ML-HSE06 hybrid DFT predicts that Ba1 O7 Sr2 Ti2 (I4/mmm) has a predicted lowest direct energy gap with spin–orbit effects of 3.61 eV.
ML-r2SCAN meta-GGA gives Br1 S5 Ta1 Tl2 (Pnma) a predicted lowest direct energy gap with spin–orbit effects of 1.60 eV.
ML-r2SCAN meta-GGA predicts that Ba1 F5 La1 (C2/c) has a predicted lowest direct energy gap with spin–orbit effects of 7.16 eV.
ML-r2SCAN+rVV10 predicts that Cl3 Hg1 Li1 (R3c) has a predicted lowest direct energy gap with spin–orbit effects of 2.63 eV.
ML-r2SCAN meta-GGA predicts that O6 Sb1 Sc1 Ti1 (P2_12_12) has a predicted lowest direct energy gap with spin–orbit effects of 3.24 eV.
ML-HSE06 hybrid DFT predicts that Sr2LaNbO6 (C2/m) has a predicted lowest direct energy gap with spin–orbit effects of 4.80 eV.
ML-HSE06 hybrid DFT predicts that Au3 Re1 Se4 (C2) has a predicted lowest direct energy gap with spin–orbit effects of 1.29 eV.
ML-r2SCAN+rVV10 predicts that Rb2HfIBr5 (Pbcn) has a predicted lowest direct energy gap with spin–orbit effects of 3.02 eV.
ML-HSE06 hybrid DFT gives Ag6 As1 In2 S12 Sb3 (P3) a predicted lowest direct energy gap with spin–orbit effects of 1.64 eV.
ML-HSE06 hybrid DFT predicts that Ag3 Ce1 F7 (Cm) has a predicted lowest direct energy gap with spin–orbit effects of 2.41 eV.
ML-r2SCAN+rVV10 gives Cr1 F6 Hg1 Tl1 (Cm) a predicted lowest direct energy gap with spin–orbit effects of 1.99 eV.
ML-GW (G0W0 from r2SCAN) gives Cu2 Ga2 Mg1 S5 (Cm) a predicted lowest direct energy gap with spin–orbit effects of 1.41 eV.
ML-r2SCAN meta-GGA gives Ca2 Mo1 O12 Re2 (C2/c) a predicted lowest direct energy gap with spin–orbit effects of 3.60 eV.
ML-HSE06 hybrid DFT predicts that Bi1 O5 P1 Sr1 (P-1) has a predicted lowest direct energy gap with spin–orbit effects of 4.70 eV.
ML-r2SCAN+rVV10 gives HgP2 (Cmc21) a predicted lowest direct energy gap with spin–orbit effects of 1.23 eV.
ML-r2SCAN+rVV10 gives Cu2 K2 Se4 Th1 (C2/m) a predicted lowest direct energy gap with spin–orbit effects of 0.96 eV.
ML-HSE06 hybrid DFT predicts that Mg1 O5 Te1 Zn1 (C2/c) has a predicted lowest direct energy gap with spin–orbit effects of 3.70 eV.
ML-HSE06 hybrid DFT predicts that YZnNpO6 (Cc) has a predicted lowest direct energy gap with spin–orbit effects of 2.50 eV.
ML-r2SCAN meta-GGA predicts that CuSnTeO6 (R3) has a predicted lowest direct energy gap with spin–orbit effects of 1.04 eV.
ML-r2SCAN+rVV10 predicts that F5 V1 (Pbca) has a predicted lowest direct energy gap with spin–orbit effects of 3.27 eV.
ML-HSE06 hybrid DFT predicts that Au1 I3 Rb6 Si2 (C2/m) has a predicted lowest direct energy gap with spin–orbit effects of 1.76 eV.
ML-HSE06 hybrid DFT predicts that I2 In1 S2 (C2/m) has a predicted lowest direct energy gap with spin–orbit effects of 2.36 eV.
ML-HSE06 hybrid DFT gives Ag1 As1 Rb2 (P312) a predicted lowest direct energy gap with spin–orbit effects of 1.67 eV.
ML-HSE06 hybrid DFT gives Ba1 S4 Sr1 Zr1 (I4mm) a predicted lowest direct energy gap with spin–orbit effects of 1.63 eV.